## Au(001)/CaWO4(112) (scheelite structure) stack
ML-r2SCAN+rVV10 results
remark: this method failed a lab check
interface separation energy: 0.52 J m-2